Estimates for ideal, clean interfaces

Formula  Method  Remark  Result
B-terminated NbB2(0001) (aluminium diboride type) with a Sr(111) overlayer  surrogate r2SCAN+rVV10  this method has passed no lab check, and failed one on pairs that react  interface separation energy 2.8 J m⁻²
Nb3Au(100)/CaZnF4(001)  surrogate r2SCAN+rVV10  this method failed a lab check: work of separation  work of separation per unit area 1.6 J m⁻²
V8N(100)/IrAs3(100)  surrogate r2SCAN+rVV10  this method failed a lab check: work of separation  work of separation per unit area 4.6 J m⁻²
CaSO4(010)/ferroelectric orthorhombic ZrO2(100)  surrogate r2SCAN+rVV10  -  work of separation per unit area 0.8 J m⁻²
Pt3Ge(101)/Ti5Si4(001)  surrogate r2SCAN+rVV10  -  work of separation per unit area 4.4 J m⁻²
I-43d Y2C3(110) on P-6m2 MoC(10-10)  surrogate r2SCAN+rVV10  -  work of separation per unit area 3.2 J m⁻²
RuO2(110)/ThGe(100)  surrogate r2SCAN+rVV10  -  work of separation per unit area 3.1 J m⁻²
AlF3(10-14)/InAs(110)  surrogate r2SCAN+rVV10  -  work of separation per unit area 0.5 J m⁻²
Pm-3m Cu3Au(111) on P63/mmc Mg(10-10)  surrogate r2SCAN+rVV10  -  work of separation per unit area 2.3 J m⁻²
cubic HfO2(110)/BaBiO3(111)  surrogate r2SCAN+rVV10  -  work of separation per unit area 2.1 J m⁻²
Fm-3m Li3Sb(111) on P2/c ScTaO4(010)  surrogate r2SCAN+rVV10  -  work of separation per unit area 0.9 J m⁻²
La(111) on WO3(010) (monoclinic tungsten trioxide structure)  surrogate r2SCAN+rVV10  this method failed a lab check: a work of adhesion's change between two substrates  interface separation energy 3.1 J m⁻²
Cu3Au(100)/RuAl(100)  surrogate r2SCAN+rVV10  -  work of separation per unit area 4.1 J m⁻²
Fm-3m TaC(100) on P63/mmc Mg(10-10)  surrogate r2SCAN+rVV10  -  work of separation per unit area 1.5 J m⁻²
PmPo(100)/LiO(10-10)  surrogate r2SCAN+rVV10  this method failed a lab check: work of separation  work of separation per unit area 1.8 J m⁻²
Ccce AuSn4(001) on P63/mmc Hf2S(0001)  surrogate r2SCAN+rVV10  -  work of separation per unit area 3 J m⁻²